Calculated results with some random noise added

[approximate HSE06] monoclinic HfO2, La_Hf substitution next to Y on the Hf site (remark: the host may rearrange around La_Hf–Y_Hf(0)): energy of the 0/-2 transition above the valence band top = 1.37 eV
[approximate HSE06] monoclinic ZrO2 (P21/c), nearest-neighbour pair of one H atom in an interstitial position and La occupying one Zr site: 0/-2 ionization level above the VBM = 4.74 eV
[approximate HSE06] 4H-SiC, P atom occupying a Si site paired with an extra, interstitial C atom: charge-conserving binding energy for P_Si(+1) + C_i(+1) → P_Si–C_i(+2) = -0.88 eV
[approximate HSE06] BN (F-43m), interstitial Cu atom [+1], zinc-blende: diffusion barrier (in all three dimensions) = 0.06 eV
[approximate HSE06] hafnon (HfSiO4), vacancy of Hf next to a vacancy of O (remark: the host may rearrange around v_Hf–v_O(+3); v_Hf–v_O(+3) may not be converged; the host may rearrange around v_Hf(+1)): pair binding energy at total charge +3 = 1.17 eV
[approximate HSE06] wurtzite AlN (P63mc), Zn occupying one Al site in the first coordination shell of Ti substituting for Al: reaction energy gain for Ti_Al(0) + Zn_Al(-1) → Ti_Al–Zn_Al(-1) = 0.52 eV
[approximate HSE06] bixbyite Y2O3, Ca_Y-V_O complex: +1/0 level relative to the VBM = 3.44 eV
[approximate HSE06] zinc-blende GaSb (F-43m), single Sb vacancy next to Be occupying one Ga site (remark: the host may rearrange around Be_Ga–v_Sb(-2)): thermodynamic 0/-2 level above the valence band = 0.72 eV
[approximate HSE06] InGaZnO4 (P2/m), V_O-V_O complex, an ordered alloy: E_C − ε(+2/0) = 0.5 eV
[approximate HSE06] β-Ga2O3, C in place of one O atom next to F replacing an O atom (remark: the host may rearrange around C_O–F_O(+3)): charge transition level (+3/+1) below the conduction band minimum = 2.24 eV
[approximate HSE06] alpha-quartz SiO2 (P3221), 1NN complex of a single Ge atom replacing Si with the Ge_Si substitutional defect (remark: Ge_Si–Ge_Si(-2) has rearranged away from the named sites; some electrons of Ge_Si–Ge_Si(-2) may be the host's own; the host may rearrange around Ge_Si–Ge_Si(-2)): transition level above valence band (0/-2) = 7.62 eV
[approximate HSE06] α-Al2O3, C on Al's site next to Si on Al's site (remark: C_Al–Si_Al(-3) has rearranged away from the named sites; the host may rearrange around C_Al–Si_Al(-3); C_Al–Si_Al(-4) can rearrange into a lower defect; C_Al–Si_Al(-4) has rearranged away from the named sites; the host may rearrange around C_Al–Si_Al(-4); C_Al–Si_Al(-4) may not be converged): -3/-4 ionization level above the VBM = 7.31 eV
[approximate HSE06] wurtzite BeO, 1NN complex of substitutional Li on the Be site with a vacancy on the Be sublattice (remark: Li_Be–v_Be can rearrange into a lower defect): 0/-1 thermodynamic level (from VBM) = 1.45 eV
[approximate HSE06] zinc-blende GaAs (F-43m), nearest-neighbour pair of one Ga atom in place of a host As atom and Cu on the Ga sublattice (remark: Cu_Ga–Ga_As can rearrange into a lower defect): binding energy (positive if they attract) (Cu_Ga(-1) + Ga_As(-1) → Cu_Ga–Ga_As(-2)) = 1.34 eV
[approximate HSE06] germanium, aluminum at a germanium site next to a Li_i interstitial: binding energy (positive if they attract) (Fermi level at the valence band's top) = 0.28 eV
[approximate HSE06] cubic In2O3, In vacancy (remark: v_In(+2) can rearrange into a lower defect; the host may rearrange around v_In(+2); the host may rearrange around v_In(+1)): ε(+2/+1) − E_V = 0.81 eV